All results below come from a machine-learned surrogate that estimates what the named method would give; none is a calculation or measurement. Some random noise has been added.

In ML-predicted DFT (r2SCAN), the dopant segregation energy (positive if the dopant prefers the semiconductor interior to every interface site) associated with substitutional sulfur at the Si (111) face beneath a layer of IrO₂ (rutile type) (remark: an idealized interface) is -3.1 eV.
The short answer is that the ML-predicted DFT (r2SCAN) interface segregation energy (lowest-energy interface site minus semiconductor bulk site) for one phosphorus atom in place of a host Si atom at an interface site in the PdGa₅/Si (110) stack (remark: an idealized interface) is -0.99 eV.
Next is the Nb₃Rh/Si (110) interface with interstitial silver (remark: an idealized interface), where ML-predicted DFT (r2SCAN) puts the interface segregation energy (referenced to the dopant inside the semiconductor, negative if the best interface site attracts it) at -1.9 eV.
The value we adopt for the ML-predicted DFT (r2SCAN) minimum segregation energy (interface minus semiconductor interior, at the most favourable site) of a substitutional arsenic atom at the junction of Cr and SiGe (110) (remark: an idealized interface) is about -0.94 eV.
If ML-predicted DFT (r2SCAN) is used for a substitutional germanium atom at the plane of contact between Cu₃Se₂ and Si (110) (remark: an idealized interface), the resulting segregation energy per dopant atom is about -0.1 eV.
Question: For an extra scandium atom between lattice sites where Ti₀.₈B₀.₂O₁.₆₃N₀.₁₈ meets SiGe (100) (remark: an idealized interface; a learned potential made the glass), what is the segregation energy per atom (most stable interface position minus a position inside the semiconductor) in ML-predicted DFT (r2SCAN)? Answer: -5.0 eV.
The ML-predicted DFT (r2SCAN) number for the interfacial dopant segregation energy of one vanadium atom in an interstitial position in the interfacial region of CoSi (FeSi type)/Si (110) (remark: an idealized interface) is about -2.7 eV.
